Estimates, from a fitted model

For each compound: ML-estimated Young's modulus E [GPa]; ML-estimated average volume per atom [Å³ per atom]; ML-estimated polycrystalline shear modulus [GPa]
GeTe3 [P2_1/m, no. 11]: 32.5, 30.4, 13.0
Ti2GaNi: 153, 14.84, 57
Ta-Co-Pt-Al compound Ta0.54Co0.285Pt0.015Al0.16: 211, 15.33, 77
Ga1.98Fe0.02O3 [Pna21]: 215, 10.40, 78
Pt-Rh compound Pt0.7Rh0.3: 234, 14.66, 90
La2Mg3Cu9As7: 104, 17.15, 41.4
titanium chromium carbide Ti0.92Cr0.08C: 458, 10.36, 191
ScZrCN: 385, 12.40, 161